Estimates, from a fitted model

# ML-estimated band gap [electronvolts]; ML-estimated volume per atom [Å³ per atom]; ML-estimated total thermal conductivity [W/(m K)]; ML-estimated highest phonon frequency [THz]; ML-estimated energy of formation [eV atom⁻¹]
rubidium lead vanadium oxide (RbPbVO4) = 3.1 18.20 1.2 26.9 -2.11
TiCl0.95Au0.05O = 1.9 17.23 3.9 19.8 -2.62
magnesium mercury sulfide (Mg0.99Hg0.01S) = 5.2 17.64 7.5 7.64 -1.73
ZnI1.8Br0.2O6 = 3.9 15.07 1.2 25.9 -0.64
Bi1.18Sb0.82Se3 = 0.8 27.6 0.61 6.08 -0.27
Ba2Ni0.85Cu0.15MoO6 = 2.0 13.05 2.9 24.2 -2.52
mercury oxide (HgO9) = 2.4 15.08 1.2 40.2 0.11
Tl4Hg(SnSe3)2 = 1.2 29.1 0.31 6.67 -0.39